Surrogate-model predictions for real and hypothetical materials (not first-principles results)

amorphous In2O3-MgO-SiO2-SnO2 (27.7 mol% SiO2, 25.8 mol% In2O3 and 17.6 mol% SnO2, balance MgO)
functional: ML-r2SCAN+rVV10
remark: a learned potential made the glass
energy of formation ΔE_f: -2.29 eV/atom

amorphous Al2O3-doped SiO2 (8.7 mol% Al2O3)
functional: ML-r2SCAN+rVV10
remark: a learned potential made the glass
energy of formation ΔE_f: -2.98 eV/atom

amorphous Zr46Te36Se18
functional: ML-r2SCAN+rVV10
remark: a learned potential made the glass
energy of formation ΔE_f: -0.85 eV/atom

amorphous Si44B39Ni17 oxide
functional: ML-r2SCAN+rVV10
remark: a learned potential made the glass
energy of formation ΔE_f: -2.67 eV/atom

amorphous La2O3-TiO2-Ta2O5-Nb2O5 (34.7 mol% TiO2, 9.1 mol% Ta2O5 and 7.4 mol% Nb2O5, balance La2O3)
functional: ML-r2SCAN+rVV10
remark: a learned potential made the glass
energy of formation ΔE_f: -3.57 eV/atom

amorphous Sr64Si20W16
functional: ML-r2SCAN+rVV10
remark: a learned potential made the glass
energy of formation ΔE_f: 0.00 eV/atom

amorphous Al29Si52Te19
functional: ML-r2SCAN+rVV10
remark: a learned potential made the glass
energy of formation ΔE_f: -0.03 eV/atom

amorphous Ga2O3-SnO2-GeO2 (32.9 mol% SnO2 and 24.3 mol% GeO2, balance Ga2O3)
functional: ML-r2SCAN+rVV10
remark: a learned potential made the glass
energy of formation ΔE_f: -1.87 eV/atom

amorphous La0.79Si0.21OxNy (N/(N+O) = 0.19)
functional: ML-r2SCAN+rVV10
remark: a learned potential made the glass
energy of formation ΔE_f: -3.17 eV/atom

amorphous SiO2-K2O-ZrO2-TiO2 (25.4 mol% ZrO2, 15.6 mol% K2O and 15 mol% TiO2, balance SiO2)
functional: ML-r2SCAN+rVV10
remark: a learned potential made the glass
energy of formation ΔE_f: -3.10 eV/atom

amorphous Nb2O5-MgO-Al2O3 (35.2 mol% Nb2O5 and 21.1 mol% Al2O3, balance MgO)
functional: ML-r2SCAN+rVV10
remark: a learned potential made the glass
energy of formation ΔE_f: -2.98 eV/atom

amorphous Ni61Co23B16
functional: ML-DFT-r2SCAN
remark: a learned potential made the glass
energy of formation ΔE_f: 0.02 eV/atom

amorphous Ni53H29N18 (mass density 2.067 g cm⁻³)
functional: ML-r2SCAN+rVV10
remark: a learned potential made the glass
energy of formation ΔE_f: 0.16 eV/atom

amorphous B52Sc26Fe22 oxide
functional: ML-r2SCAN+rVV10
remark: a learned potential made the glass
energy of formation ΔE_f: -2.80 eV/atom

amorphous Ti44Y23Zr20Fe13 oxide
functional: ML-r2SCAN+rVV10
remark: a learned potential made the glass
energy of formation ΔE_f: -3.42 eV/atom

amorphous Zr0.74Sr0.22Bi0.04OxNy (N/(N+O) = 0.2)
functional: ML-r2SCAN+rVV10
remark: a learned potential made the glass
energy of formation ΔE_f: -3.10 eV/atom

amorphous Ta2O5-ZrO2 (37.4 mol% ZrO2, balance Ta2O5)
functional: ML-r2SCAN+rVV10
remark: a learned potential made the glass
energy of formation ΔE_f: -3.15 eV/atom

amorphous ZnO-Ga2O3-MgO (26.6 mol% Ga2O3 and 8.9 mol% MgO, balance ZnO)
functional: ML-r2SCAN+rVV10
remark: a learned potential made the glass
energy of formation ΔE_f: -1.85 eV/atom

amorphous Al2O3-SiO2-B2O3-CaO (26.7 mol% SiO2, 25.2 mol% CaO and 12.6 mol% B2O3, balance Al2O3)
functional: ML-r2SCAN+rVV10
remark: a learned potential made the glass
energy of formation ΔE_f: -3.10 eV/atom

amorphous W62Fe32Al6
functional: ML-DFT-r2SCAN
remark: a learned potential made the glass
energy of formation ΔE_f: 0.35 eV/atom

amorphous In2O3-WO3-GeO2-SiO2 (37.8 mol% WO3, 12.6 mol% GeO2 and 9.8 mol% SiO2, balance In2O3)
functional: ML-r2SCAN+rVV10
remark: a learned potential made the glass
energy of formation ΔE_f: -2.03 eV/atom

amorphous Si55Zn45 oxide
functional: ML-r2SCAN+rVV10
remark: a learned potential made the glass
energy of formation ΔE_f: -2.46 eV/atom

amorphous Ni44Fe38B18
functional: ML-DFT-r2SCAN
remark: a learned potential made the glass
energy of formation ΔE_f: -0.02 eV/atom

amorphous Te34Se33P30Ge3
functional: ML-r2SCAN+rVV10
remark: a learned potential made the glass
energy of formation ΔE_f: 0.07 eV/atom